Learned estimates of DFT results for materials that may not exist (not calculations)

Formula; Method; Remark; Result
In0.6875Ga0.3125As0.5625P0.4375/Zn0.5Cd0.5S0.1875Se0.375Te0.4375 on InP(001); ML-HSE06 + SOC; this method failed a lab check; ΔE_c (Zn0.5Cd0.5S0.1875Se0.375Te0.4375 relative to In0.6875Ga0.3125As0.5625P0.4375) 0.39 eV
InP/AlGaSb (93.75% Al) heterostructure, pseudomorphic on InP0.625Sb0.375(001); ML-HSE06 + SOC; this method failed a lab check; ΔE_c (Al0.9375Ga0.0625Sb relative to InP) 0.99 eV
In0.25Ga0.75As0.625Sb0.375/In0.0625Al0.9375As on GaSb(001); ML-HSE06 + SOC; this method failed a lab check; ΔE_c (In0.0625Al0.9375As relative to In0.25Ga0.75As0.625Sb0.375) 0.54 eV
In0.5Ga0.5As/AlAs0.0625Sb0.9375 on In0.5Al0.5As(110); ML-HSE06 + SOC; this method failed a lab check; ΔE_c (AlAs0.0625Sb0.9375 relative to In0.5Ga0.5As) 0.71 eV
InGaAs (12.5% In)/AlGaAs (68.75% Al) heterostructure, pseudomorphic on ZnSe(110); ML-HSE06 + SOC; this method failed a lab check; ΔE_c (Al0.6875Ga0.3125As relative to In0.125Ga0.875As) 0.34 eV
Si0.21875Ge0.78125/Si0.09375Ge0.78125Sn0.125 on Ge(001); ML-HSE06 + SOC; this method failed a lab check; ΔE_c (Si0.09375Ge0.78125Sn0.125 relative to Si0.21875Ge0.78125) 0.02 eV
AlGaN (50% Al)/In0.125Al0.8125Ga0.0625N heterostructure, pseudomorphic on GaN(0001); ML-HSE06 + SOC; this method failed a lab check; ΔE_c (In0.125Al0.8125Ga0.0625N relative to Al0.5Ga0.5N) -0.02 eV
Si/SiGe (84.375% Ge) heterostructure, pseudomorphic on GaAs(001); ML-HSE06 + SOC; this method failed a lab check; ΔE_c (Si0.15625Ge0.84375 relative to Si) 0.73 eV